Surrogate-model predictions for known or invented materials.

Crystal & Space group & Case & Functional & Ionization potential [eV] \\
\hline
ZnHfF6 & R-3 & (01-12) surface & ML-r²SCAN+U & 10.11 \\